Formula, Symmetry, Functional, ΔHf [eV per atom]
Ag4MgIn2SiTe4O4, "P-42m, tetragonal", ML-r²SCAN+rVV10, -1.00